Surrogate-model predictions

{"formula": "cubic ZrMo2(111)/cubic SnTe(100)", "xc": "ML-estimated r2SCAN+rVV10", "remark": "this method failed a lab check: work of separation", "work per unit area to separate the interface into two free surfaces [J/m2]": 2.96}
{"formula": "hexagonal C(0001)/cubic ThTe(111)", "xc": "ML-estimated r2SCAN+rVV10", "work per unit area to separate the interface into two free surfaces [J/m2]": 1.2}
{"formula": "hexagonal Zr5Si3(0001)/cubic CoGa(110)", "xc": "ML-estimated r2SCAN+rVV10", "work per unit area to separate the interface into two free surfaces [J/m2]": 3.23}
{"formula": "tetragonal CuGaSe2(110)/monoclinic Ga2Se3(010)", "xc": "ML-estimated r2SCAN+rVV10", "work per unit area to separate the interface into two free surfaces [J/m2]": 1.14}
{"formula": "cubic YbHg(100)/monoclinic Hf2Te(001)", "xc": "ML-estimated r2SCAN+rVV10", "work per unit area to separate the interface into two free surfaces [J/m2]": 1.47}
{"formula": "R-3m NaTmS2(10-14) on P21/c LaTaO4(100)", "xc": "ML-estimated r2SCAN+rVV10", "work per unit area to separate the interface into two free surfaces [J/m2]": 1.02}
{"formula": "cubic LiCl(100)/rhombohedral NaErS2(10-14)", "xc": "ML-estimated r2SCAN+rVV10", "work per unit area to separate the interface into two free surfaces [J/m2]": 0.41}
{"formula": "orthorhombic Hf3AlN(010)/tetragonal HfH2(101)", "xc": "ML-estimated r2SCAN+rVV10", "work per unit area to separate the interface into two free surfaces [J/m2]": 3.11}
{"formula": "Y(0001) bonded to Na2O(110)", "xc": "ML-estimated r2SCAN+rVV10", "remark": "this method failed a lab check: a work of adhesion's change between two substrates", "reversible work per unit area to separate the interface into two free surfaces [J/m2]": 1.54}
{"formula": "P63/mcm Ta5N6(0001) on P6/mmm TaB2(0001)", "xc": "ML-estimated r2SCAN+rVV10", "work per unit area to separate the interface into two free surfaces [J/m2]": 3.55}
{"formula": "tetragonal RuO2(110)/cubic NdZn(111)", "xc": "ML-estimated r2SCAN+rVV10", "work per unit area to separate the interface into two free surfaces [J/m2]": 4.11}
{"formula": "cubic Li(100)/hexagonal Ti(10-11)", "xc": "ML-estimated r2SCAN+rVV10", "work per unit area to separate the interface into two free surfaces [J/m2]": 1.76}
{"formula": "orthorhombic NiGe(101)/tetragonal BaTe3(100)", "xc": "ML-estimated r2SCAN+rVV10", "remark": "this method failed a lab check: work of separation", "work per unit area to separate the interface into two free surfaces [J/m2]": 1.33}
{"formula": "P63/mmc Ru(10-10) on I4/mcm Co2B(110)", "xc": "ML-estimated r2SCAN+rVV10", "work per unit area to separate the interface into two free surfaces [J/m2]": 4.98}
{"formula": "cubic VIr3(100)/tetragonal TiAlN2(110) [rock salt (100)]", "xc": "ML-estimated r2SCAN+rVV10", "work per unit area to separate the interface into two free surfaces [J/m2]": 3.18}
{"formula": "Fd-3m PrPt2(110) on R-3m KPrO2(10-14)", "xc": "ML-estimated r2SCAN+rVV10", "remark": "this method failed a lab check: work of separation", "work per unit area to separate the interface into two free surfaces [J/m2]": 1.1}
{"formula": "rhombohedral NdAlO3(10-14)/cubic Sr3BiN(110)", "xc": "ML-estimated r2SCAN+rVV10", "work per unit area to separate the interface into two free surfaces [J/m2]": 0.92}
{"formula": "rhombohedral B(10-11)/orthorhombic Si2N2O(010)", "xc": "ML-estimated r2SCAN+rVV10", "work per unit area to separate the interface into two free surfaces [J/m2]": 3.89}
{"formula": "P63/mmc Nb2AlC(0001) on Fm-3m ZrB12(100)", "xc": "ML-estimated r2SCAN+rVV10", "work per unit area to separate the interface into two free surfaces [J/m2]": 4.89}
{"formula": "P63mc MoN(10-11) on Cmcm Y3Ge4(001)", "xc": "ML-estimated r2SCAN+rVV10", "work per unit area to separate the interface into two free surfaces [J/m2]": 3.05}
{"formula": "hexagonal Hf(0001)/tetragonal CoSn2(101)", "xc": "ML-estimated r2SCAN+rVV10", "work per unit area to separate the interface into two free surfaces [J/m2]": 3.05}
{"formula": "Mg(0001) bonded to MoO2(100)", "xc": "ML-estimated r2SCAN+rVV10", "remark": "this method has passed no lab check, and failed one on pairs that react", "reversible work per unit area to separate the interface into two free surfaces [J/m2]": 1.87}
{"formula": "cubic VRh3(100)/tetragonal FeGa3(001)", "xc": "ML-estimated r2SCAN+rVV10", "remark": "this method failed a lab check: work of separation", "work per unit area to separate the interface into two free surfaces [J/m2]": 3.96}
{"formula": "F-43m ZnSe(110) on P-4m2 AlInAs2(001) [zincblende (100)]", "xc": "ML-estimated r2SCAN+rVV10", "work per unit area to separate the interface into two free surfaces [J/m2]": 0.52}
{"formula": "Cu3Au(111) bonded to α-cristobalite-structured SiO2(101)", "xc": "ML-estimated r2SCAN+rVV10", "remark": "this method failed a lab check: a work of adhesion's change between two substrates", "reversible work per unit area to separate the interface into two free surfaces [J/m2]": 0.3}
{"formula": "trigonal ZrTe2(0001)/cubic Cu(110)", "xc": "ML-estimated r2SCAN+rVV10", "work per unit area to separate the interface into two free surfaces [J/m2]": 1.2}
{"formula": "hexagonal Pd2Ge(11-21)/tetragonal NbIr(101)", "xc": "ML-estimated r2SCAN+rVV10", "work per unit area to separate the interface into two free surfaces [J/m2]": 3.59}
{"formula": "tetragonal Mo2B(211)/tetragonal AgAlTe2(110)", "xc": "ML-estimated r2SCAN+rVV10", "remark": "this method failed a lab check: work of separation", "work per unit area to separate the interface into two free surfaces [J/m2]": 1.76}
{"formula": "cubic Th3P4(110)/cubic MgSc2S4(110)", "xc": "ML-estimated r2SCAN+rVV10", "work per unit area to separate the interface into two free surfaces [J/m2]": 1.36}
{"formula": "cubic VH2(111)/orthorhombic Cu2MgSiS4(110)", "xc": "ML-estimated r2SCAN+rVV10", "remark": "this method failed a lab check: work of separation", "work per unit area to separate the interface into two free surfaces [J/m2]": 0.41}
{"formula": "cubic Cu(110)/cubic ScAl3(110)", "xc": "ML-estimated r2SCAN+rVV10", "work per unit area to separate the interface into two free surfaces [J/m2]": 3.04}
{"formula": "Co(0001) bonded to Nb-terminated Nb2AlC(0001)", "xc": "ML-estimated r2SCAN+rVV10", "remark": "this method has passed no lab check, and failed one on pairs that react", "reversible work per unit area to separate the interface into two free surfaces [J/m2]": 5.21}